Estimates for ideal, clean interfaces

surrogate r2SCAN+rVV10 predicts that ZrPtGe(100) [Pnma] on Pd7Se2(10-1) [P2_1/c] has a W_sep of 4.21 J/m².
surrogate r2SCAN+rVV10 predicts that Bi(0001) on VN(001) (rock salt structure) (remark: this method has passed no lab check, and failed one on pairs that react) has a W_sep of 0.73 J/m².
surrogate r2SCAN+rVV10 predicts that ZrNi3(10-11) [P6_3/mmc] on Ta2GaC(0001) [P6_3/mmc] has a W_sep of 5.51 J/m².
surrogate r2SCAN+rVV10 gives Pd3S(001) [Cmcm] on YCu5(0001) [P6/mmm] a W_sep of 3.24 J/m².
surrogate r2SCAN+rVV10 predicts that Na(100) [Im-3m] on Co2B(110) [I4/mcm] has a W_sep of 1.82 J/m².
surrogate r2SCAN+rVV10 predicts that Ga(001) [Cmce] on LiO(10-12) [P6_3/mmc] (remark: this method failed a lab check: work of separation) has a W_sep of 1.18 J/m².
surrogate r2SCAN+rVV10 predicts that Pd7Se4(010) [P2_12_12] on CoPt(101) [P4/mmm] has a W_sep of 2.48 J/m².
surrogate r2SCAN+rVV10 gives TeO2(110) [P4_12_12] on CaWO4(112) [I4_1/a] a W_sep of 0.79 J/m².